We used a machine-learned model to estimate what the named method would give for every value below; these are not calculations or measurements. Some random noise has been added.

The ML-predicted HSE06 number for the total binding energy of a complex of one vacancy and three P and one Mg on adjoining lattice sites in diamond cubic Si (Fd-3m) (remark: all defects neutral) is about 7.6 eV.
In ML-predicted HSE06, the binding energy (positive if they attract) (between neutral defects) associated with a pair made of a Sb-on-Si substitution and a Li-on-Si substitution (Sb$_{\mathrm{Si}}$–Li$_{\mathrm{Si}}$) in zinc-blende SiGe (an ordered alloy) is about 1.5 eV.
The ML-predicted HSE06 number for the binding energy of the complex for neutral pair from neutral constituents (energy cost of separating the pair) of the La-Au pair (La_Si–Au_Si) in zinc-blende SiGe (F-43m, ordered alloy structure) is 1.08 eV.
When N at an interstitial site added to a vacancy whose nearest neighbours include two In in diamond-cubic Ge (Fd-3m) (remark: all defects neutral) is treated with ML-predicted HSE06, the interstitial-to-cluster binding energy is 3.6 eV.
In the ML-predicted HSE06 description of the (Auᵢ + Sb_Si) complex in Si, the pairing energy (positive if bound) for neutral pair from neutral constituents is 0.7 eV.
